Machine-learning estimates for materials that may not exist:

| compound | symmetry | theory | remark | result |
|---|---|---|---|---|
| K$_{2}$Cu(WO$_{4}$)Cl$_{2}$ | Pnma, #62 | ML-r2SCAN | - | zero point energy 50.1 meV/atom |
| NaCuMgF$_{6}$ | P4$_{2}$nm, #102 | ML-r2SCAN shifted to the HSE06 gap | - | birefringence at long wavelengths 0.0133 |
| Mn19Al3Si9Ni17 | P4/mmm | ML-r2SCAN | - | Young's modulus 206 GPa |
| Nb$_{4}$W$_{2}$Au$_{3}$C$_{2}$N | P6$_{3}$/mmc, #194 | ML-r2SCAN | - | density 13.5 g/cm³ |
| Sr2Pd6SnB | R-3m | ML-r2SCAN | - | permittivity at 633 nm (ε1) -0.4 |
| interface between TaAl$_{3}$ and InAs(001) | - | ML-r2SCAN with HSE06 band edges | this method failed a lab check | hole barrier 0.73 eV |
| Ni$_{2}$MnZn$_{2}$ | C2/m, #12 | ML-r2SCAN | - | daylight through a 10 nm film 25.7 % |
| Sr$_{3}$Co$_{2}$O$_{6}$ | C2/c, #15 | ML-r2SCAN+U | - | universal anisotropy index 0.32 |
| BiCdSbO$_{6}$ | P312, #149 | ML-r2SCAN + spin-orbit coupling | - | conduction spin splitting 0.0 meV |
| BaIn$_{6}$Rh$_{2}$ | P4/mmm, #123 | ML-r2SCAN | - | colour CIELAB (L*) 82.3 |
| Zr3Au2Co | P4/mmm | ML-r2SCAN | - | interband ε2 (2 eV) 11.9 |
| SrTiTeO$_{6}$ | P-31c, #163 | ML-r2SCAN shifted to the HSE06 gap | - | refractive index at long wavelengths 1.89 |
| RbNaWF6 | C2221 | ML-r2SCAN+U shifted to the HSE06 gap | - | birefringence at 589 nm 0.0223 |
| Y$_{3}$As$_{2}$N | P-3m1, #164 | ML-r2SCAN | - | interband ε2 (0.5 eV) 3.11 |
| monoclinic BaScCuBi2 | #11 | ML-r2SCAN+rVV10 | - | reflectance (450 nm) 42.8 % |
| YCoPdGe$_{2}$ | Pnnm, #58 | ML-r2SCAN | - | volume 16.9 Å³/atom |